# Machine-learning estimates for real and hypothetical materials (not first-principles results)

Calculations on tetragonal CuBSe₂ (110) grown on rhombohedral PrAlO₃ (112̄0) with ML-r2SCAN+rVV10 with HSE06 band edges (remark: 4f levels left out) yield a valence band offset ΔEv (positive if lower in PrAlO₃) of 3.35 eV.
Calculations on tetragonal LaOF (001) grown on tetragonal ZrO₂ (101) with ML-r2SCAN+rVV10 with HSE06 band edges yield a valence band offset ΔEv (positive if lower in ZrO₂) of 0.67 eV.
Calculations on a CuS₂ contact to InGaP₂ (001) with ML-r²SCAN yield an interfacial energy σ of -0.18 J/m^2.
Calculations on a-Ti₀.₄₃Pb₀.₃₈Ta₀.₁₉O₁.₇₁₅ with ML-r2SCAN+rVV10 (remark: a learned potential made the glass) yield a Young's modulus of 61 GPa.
With ML-r2SCAN+rVV10, we obtain for Ca(111) on Sb2O3(100) (valentinite structure) (remark: this method failed a lab check) a work of separation W_sep of 0.91 J/m^2.
With ML-r2SCAN+rVV10, we obtain for amorphous Co62Ti26Ni12 oxide (remark: a learned potential made the glass) a density ρ of 5.08 g/cm3.
With ML-r2SCAN+rVV10, we obtain for a-Zn₀.₄Ga₀.₃₆In₀.₂₄O₁.₃ (remark: a learned potential made the glass) a density ρ of 5.79 g/cm3.
With ML-r²SCAN, we obtain for ScAl(BO3)2 (R-3) (at 300 K) a kL (no isotope scattering) of 21.1 W/mK.
With ML-r2SCAN+rVV10, we obtain for the Bi (011̄2)/monolayer ZrSe₃ contact an unrelaxed work of adhesion of 0.52 J/m^2.
With ML-r²SCAN, we obtain for a ZrSi contact to AlN (0001) an interfacial energy σ of 2.27 J/m^2.
Calculations on orthorhombic SrSn (111) on a β-TeO₃ (0001) substrate with ML-r2SCAN+rVV10 with HSE06 band edges (remark: this method failed a lab check) yield an n-type Schottky barrier height of -0.30 eV.
With ML-r²SCAN, we obtain for the (101̄) face of Li₂TaAl₂Cu intermetallic (Cm) a specific surface energy of 1.13 J/m^2.
Calculations on Tl₆BrClF₄ (P2₁/m) with ML-r2SCAN+rVV10 yield a hole effective mass of 1.01 m₀.
With ML-r²SCAN, we obtain for Sr₅Zn₆Cu₄Ag₂₀ intermetallic (Cm) a free-carrier plasma frequency of 4.37 eV.
Calculations on amorphous Si76Ti24 oxide with ML-r²SCAN (remark: a learned potential made the glass) yield a per-atom formation energy of -2.94 eV/atom.
Calculations on a-B₀.₄₄Nb₀.₃₈Si₀.₁₈O₁.₉₇ with ML-r2SCAN+rVV10 (remark: a learned potential made the glass) yield a Young's modulus of 49.4 GPa.